Machine-learning estimates, not calculations

At the ML-predicted r²SCAN level, Co migration by the interstitial mechanism in ZnTe (space group F-43m) (zinc-blende, charge +3) shows a migration barrier of 0.94 eV. According to estimated r²SCAN, the C–vacancy pair moving on the N sublattice in Si₃N₄ (space group P6₃/m) (β-phase, q = 0) has a migration barrier of 4.79 eV. At the surrogate r²SCAN level, the P–vacancy pair moving on the N sublattice in TiN (space group Fm3̄m) (rock-salt) shows a migration barrier of 4.05 eV. According to surrogate r²SCAN, In diffusing interstitially in ZrO₂ (space group P4₂/nmc) (tetragonal, q = +1) has a migration barrier of 1.39 eV. At the surrogate HSE06 level, Hf migration by the interstitial mechanism in CaF2 (space group Fm-3m) (fluorite-type, charge +4) shows a migration barrier of 2.85 eV. At the ML-r²SCAN level, Sb diffusing interstitially in ZnSe (space group F4̄3m) (zinc-blende, q = -1) shows a migration barrier of 0.71 eV. According to ML-estimated r²SCAN, vanadium diffusing interstitially in AlAs (space group F4̄3m) (zinc-blende, q = +1) has a migration barrier of 1.23 eV. According to surrogate r²SCAN, the Cl–vacancy pair moving on the O sublattice in BeO (space group P6₃mc) (wurtzite, q = +3) has a migration barrier of 2.79 eV.